Estimates from a network trained on simulations (not simulated directly):

Fe-Ni-Pd compound FeNiPd4 [Cmmm, orthorhombic], neutral v_{Pd} center, Pd-rich / ML-r²SCAN / formation energy 1.5 eV
CdSiAs2 [P-42c, tetragonal], neutral v_{Cd} center, Cd-rich / ML-r2SCAN+rVV10 / formation energy 1.9 eV
Cs4Sn3Te2Au6Se17 [Cmc2_1, orthorhombic], neutral v_{Au} center, Au-rich / ML-r2SCAN+rVV10 / formation energy 1.0 eV
CuC8 [Pmmm], neutral Cu vacancy, Cu-rich / ML-r²SCAN / formation energy 0.4 eV
Mn-Au compound Mn3Au7 [C2/m, monoclinic], neutral v_{Mn} center, Mn-rich / ML-r²SCAN / formation energy 1.2 eV
LiLa3Zr2Ag3Ge6 [Cm], neutral La vacancy, La-rich / ML-r²SCAN / formation energy 4.5 eV
Li6SnTe (lithium tin telluride) [I4_1/amd, tetragonal], neutral v_{Te} center, Te-rich / ML-r2SCAN+rVV10 / formation energy 4.2 eV
Mg14NiZnO16 (magnesium nickel zinc oxide) [R3, rhombohedral], neutral v_{Zn} center, Zn-rich / ML-r²SCAN / formation energy 5.0 eV
Ca-Au-Ga compound Ca5Au4Ga [P4/mmm, tetragonal], neutral v_{Ga} center, Ga-rich / ML-r²SCAN / formation energy 0.8 eV
Pt-Zn compound Pt2Zn5 [C2/m, monoclinic], neutral v_{Pt} center, Pt-rich / ML-r²SCAN / formation energy 1.6 eV
Cs-Ag-Bi compound Cs2AgBi [Cmcm, orthorhombic], neutral v_{Ag} center, Ag-rich / ML-r2SCAN+rVV10 / formation energy 0.8 eV
KNa2Ac3Te6 [Fmm2], neutral Te vacancy, Te-rich / ML-r²SCAN / formation energy 4.2 eV
Rb2Pt3S4 [Fmmm], neutral Rb vacancy, Rb-rich / ML-r2SCAN+rVV10 / formation energy 3.3 eV
Mo2Se3S [P3m1, trigonal], neutral v_{S} center, S-rich / ML-r2SCAN+rVV10 / formation energy 3.5 eV
Ge2S3 [Pnma, orthorhombic], neutral v_{Ge} center, Ge-rich / ML-r2SCAN+rVV10 / formation energy 1.5 eV
Ga2GeTe [I-42d], neutral Te vacancy, Te-rich / ML-r²SCAN / formation energy 3.4 eV
BeB2Se4 [I-4], neutral Se vacancy, Se-rich / ML-r2SCAN+rVV10 / formation energy 3.7 eV
RbNaV2Cu2O8 [Imma, orthorhombic], neutral Va_{Cu} center, Cu-rich / ML-r²SCAN / formation energy 3.1 eV
t-LaNbO4, neutral v_{O} center, O-rich / ML-r²SCAN / formation energy 6.3 eV
MgAl2GeSb4 [I-42m, tetragonal], neutral v_{Sb} center, Sb-rich / ML-r²SCAN / formation energy 2.8 eV
V5Ge3 (vanadium germanide) [I4/mcm, tetragonal], neutral Va_{Ge} center, Ge-rich / ML-r²SCAN / formation energy 2.2 eV
Zr4Nb4Si4Ge [P2_1/c, monoclinic], neutral v_{Ge} center, Ge-rich / ML-r²SCAN / formation energy 3.6 eV
LiSbO3 [R-3, rhombohedral], neutral v_{Li} center, Li-rich / ML-r²SCAN / formation energy 6.1 eV
BeAl4P4Se [Pmn2_1, orthorhombic], neutral v_{Se} center, Se-rich / ML-r²SCAN / formation energy 4.2 eV